Estimates, from a fitted model

Columns: ML-estimated energy gap [electron volts]; ML-estimated melting point [K]; ML-estimated thermal conductivity [W/(cm K)]; ML-estimated zero-frequency dielectric constant
Al5AgS8: 3.3, 1459, 0.0233, 8.1
Ti0.93Zr0.07O2: 3.2, 1956, 0.0439, 59
Ag₂SrGe₀.₈Ga₀.₂Te₄: 0.8, 1021, 0.00456, 16.2
Os₀.₂C₀.₈: 1.6, 2139, 0.78, 12.1
PbYS₃: 1.6, 1377, 0.0092, 34.6
LaIn₄N₅: 1.4, 1690, 0.091, 17.9
Y₀.₇₉₆Sb₀.₀₂₉₉Sc₀.₁₆₉₂Eu₀.₀₀₅PO₄: 6.8, 1837, 0.058, 8.7
Sr₂ZnSi₂S₆O: 4.3, 1356, 0.0124, 8.5